Approximate values from a learned model (not simulated directly)

ML-HSE06 gives PrZn8Ti7F48 [P1] (remark: 4f levels left out) a predicted E_gap of 0.56 eV.
ML-HSE06 predicts that LiCoO2 [Pnma] has a predicted E_gap of 3.76 eV.
ML-HSE06 predicts that Tl2HfBr5F [Fmm2] has a predicted E_gap of 3.95 eV.
ML-HSE06 predicts that Be6Ge2SiO12 [P1] has a predicted E_gap of 6.54 eV.
ML-HSE06 predicts that SrCuScTeSe2 [Cmcm] has a predicted E_gap of 1.05 eV.
ML-HSE06 gives ZrTa4S8 [P63/mmc] a predicted E_gap of 0.00 eV.
ML-HSE06 gives NaSnPbInSe4 [P-1] a predicted E_gap of 0.73 eV.
ML-HSE06 gives NbVSiO5 [C2/c] a predicted E_gap of 1.24 eV.
ML-HSE06 predicts that BaPdN [P42/mmc] has a predicted E_gap of 0.00 eV.
ML-HSE06 gives Co3Ga5 [Pmmm] a predicted E_gap of 0.00 eV.
ML-HSE06 predicts that Zn2In4Co2SnGe2As9 [I-4] has a predicted E_gap of 0.00 eV.
ML-HSE06 gives Cs3CuCl5 [Ibam] a predicted E_gap of 2.29 eV.
ML-HSE06 predicts that Na2MgPt2O6 [C2/m] has a predicted E_gap of 3.74 eV.
ML-HSE06 predicts that KMgBiTeO6 [P-1] has a predicted E_gap of 4.07 eV.
ML-GW (G0W0 from r2SCAN) gives MnP4O12 [Pbcn] a predicted E_gap of 4.34 eV.
ML-HSE06 gives LiFeZr2F11 [C2/m] a predicted E_gap of 3.81 eV.